BaO16V6 in P-1 by ML-r²SCAN+U -> electron effective mass m* 2.28 mₑ
Cs5F6Fr5H6K2 in P-1 by ML-r²SCAN+rVV10 -> electron effective mass m* 0.62 mₑ
Ge12H20S14La in P-1 by ML-r²SCAN+rVV10 -> electron effective mass m* 2.59 mₑ
Ba3MgO4 in P-6m2 by ML-r2SCAN -> electron effective mass m* 0.71 mₑ